ML-r2SCAN+rVV10 with HSE06 band edges gives P63/mmc MoSe2(0001) on P3121 GaPO4(0001) a VBO (MoSe$_2$ − GaPO$_4$) of 2.89 eV.
ML-r2SCAN+rVV10 with HSE06 band edges gives Fm-3m NaBr (100) on an I-4 ZnGa$_2$S$_4$ (100) substrate a VBO (NaBr − ZnGa$_2$S$_4$) of 1.06 eV.
ML-r2SCAN+rVV10 with HSE06 band edges predicts that I-42d AgInS2(110) on Pnma Ba3SnO(010) has a VBO (AgInS$_2$ − Ba$_3$SnO) of -1.59 eV.
ML-r2SCAN+rVV10 with HSE06 band edges gives F-43m YPtSb (110) on a C2/c Ta$_2$O$_5$ (100) substrate a VBO (YPtSb − Ta$_2$O$_5$) of 4.54 eV.
ML-r2SCAN+rVV10 with HSE06 band edges predicts that Fm-3m ScN (100) on a R-3m SrCN$_2$ (11-20) substrate has a VBO (ScN − SrCN$_2$) of 1.67 eV.
ML-r2SCAN+rVV10 with HSE06 band edges gives Ia-3 In2O3(100) on 4H SiC(11-20) a VBO (In$_2$O$_3$ − SiC) of -1.69 eV.
ML-r2SCAN+rVV10 with HSE06 band edges predicts that I4/mmm Ca$_4$As$_2$O (001) on a Fm-3m BaSe (100) substrate has a VBO (Ca$_4$As$_2$O − BaSe) of 1.28 eV.
ML-r2SCAN+rVV10 with HSE06 band edges gives P4/nmm SrTiN$_2$ (001) on a Cmce Ba$_2$PdF$_6$ (100) substrate a VBO (SrTiN$_2$ − Ba$_2$PdF$_6$) of 2.71 eV.
ML-r2SCAN+rVV10 with HSE06 band edges predicts that P6$_3$mc BeO (11-20) on a F-43m AlAs (100) substrate has a VBO (BeO − AlAs) of -4.39 eV.
ML-r2SCAN+rVV10 with HSE06 band edges predicts that I-4 ZnIn$_2$Te$_4$ (100) on a P-4m2 Ga$_2$AsP (100) [zincblende (110)] substrate, fit 2 has a VBO (ZnIn$_2$Te$_4$ − Ga$_2$AsP) of -0.22 eV.
ML-r2SCAN+rVV10 with HSE06 band edges predicts that Fm-3m AgBr (100) on an I4$_1$/amd BaCu$_2$O$_2$ (100) substrate has a VBO (AgBr − BaCu$_2$O$_2$) of -0.32 eV.
ML-r2SCAN+rVV10 with HSE06 band edges predicts that P2$_1$3 OsSi (110) on an Ama2 Sr$_2$SnS$_4$ (010) substrate has a VBO (OsSi − Sr$_2$SnS$_4$) of 2.10 eV.
ML-r2SCAN+rVV10 with HSE06 band edges gives Fddd Sc$_2$S$_3$ (001) on a Fd-3m Ge (110) substrate, fit 2 a VBO (Sc$_2$S$_3$ − Ge) of -1.72 eV.
ML-r2SCAN+rVV10 with HSE06 band edges predicts that Pnma SrCaSn (100) on a R-3 ZnGeO$_3$ (0001) substrate has a VBO (SrCaSn − ZnGeO$_3$) of 4.35 eV.
ML-r2SCAN+rVV10 with HSE06 band edges gives P2/c ZnWO4(110) on Fm-3m BaO(100) a VBO (ZnWO$_4$ − BaO) of -3.36 eV.
ML-r2SCAN+rVV10 with HSE06 band edges predicts that Pnnm InS (010) on a P2$_1$/c Ba$_2$TiO$_4$ (10-1) substrate has a VBO (InS − Ba$_2$TiO$_4$) of 1.75 eV.
ML-r2SCAN+rVV10 with HSE06 band edges predicts that Fm-3m TbN (100) on a F-43m InP (110) substrate (remark: 4f levels left out) has a VBO (TbN − InP) of 0.16 eV.
ML-r2SCAN+rVV10 with HSE06 band edges predicts that C2/m As2Te3(100) on I-42d CuGaSe2(110) has a VBO (As$_2$Te$_3$ − CuGaSe$_2$) of 0.07 eV.
ML-r2SCAN+rVV10 with HSE06 band edges predicts that Pmc2$_1$ InGaN$_2$ (100) [wurtzite (11-20)] on an I4$_1$/amd TiO$_2$ (101) substrate has a VBO (InGaN$_2$ − TiO$_2$) of 2.02 eV.
ML-r2SCAN+rVV10 with HSE06 band edges predicts that Pnma SnS (100) on an I-42d CuAlS$_2$ (101) substrate has a VBO (SnS − CuAlS$_2$) of 0.66 eV.
ML-r2SCAN+rVV10 with HSE06 band edges predicts that Fd-3m Si(110) on F-43m InAs(110), fit 3 has a VBO (Si − InAs) of 0.19 eV.
ML-r2SCAN+rVV10 with HSE06 band edges predicts that P-43m Cu$_3$VS$_4$ (110) on a Fd-3m C (100) substrate has a VBO (Cu$_3$VS$_4$ − C) of 0.33 eV.
ML-r2SCAN+rVV10 with HSE06 band edges gives Fm-3m NaBr (100) on a Fm-3m SrSe (100) substrate a VBO (NaBr − SrSe) of -1.93 eV.
ML-r2SCAN+rVV10 with HSE06 band edges predicts that P4bm Ba$_2$TiSi$_2$O$_8$ (100) on a P4$_2$/mnm CoF$_2$ (100) substrate has a VBO (Ba$_2$TiSi$_2$O$_8$ − CoF$_2$) of -1.11 eV.
ML-r2SCAN+rVV10 with HSE06 band edges gives P21/c Ca3WO6(010) on Fd-3m Ge(110), fit 2 a VBO (Ca$_3$WO$_6$ − Ge) of -4.14 eV.
ML-r2SCAN+rVV10 with HSE06 band edges predicts that 6H SiC(0001)B on P42/nmc ZrO2(100) has a VBO (SiC − ZrO$_2$) of 2.59 eV.
ML-r2SCAN+rVV10 with HSE06 band edges predicts that Pnma SrSnO$_3$ (010) on a P6$_3$/mmc MoTe$_2$ (0001) substrate has a VBO (SrSnO$_3$ − MoTe$_2$) of -1.48 eV.
ML-r2SCAN+rVV10 with HSE06 band edges gives Fm-3m CaS (100) on a P4$_2$/mnm SnO$_2$ (100) substrate a VBO (CaS − SnO$_2$) of 2.56 eV.
ML-r2SCAN+rVV10 with HSE06 band edges gives Fm-3m LiI (100) on a P2$_1$/c Ba$_3$As$_{14}$ (010) substrate a VBO (LiI − Ba$_3$As$_{14}$) of -0.99 eV.
ML-r2SCAN+rVV10 with HSE06 band edges gives Pnna GeAsSe (001) on a R-3m Bi$_2$Se$_3$ (0001) substrate a VBO (GeAsSe − Bi$_2$Se$_3$) of -0.27 eV.
ML-r2SCAN+rVV10 with HSE06 band edges predicts that Fm-3m KCl (100) on an I4/mmm Sr$_2$ZnN$_2$ (001) substrate has a VBO (KCl − Sr$_2$ZnN$_2$) of -4.60 eV.
ML-r2SCAN+rVV10 with HSE06 band edges predicts that I-43d Bi$_4$Si$_3$O$_{12}$ (100) on a R-3m Sr$_3$P$_2$O$_8$ (01-12) substrate has a VBO (Bi$_4$Si$_3$O$_{12}$ − Sr$_3$P$_2$O$_8$) of 0.32 eV.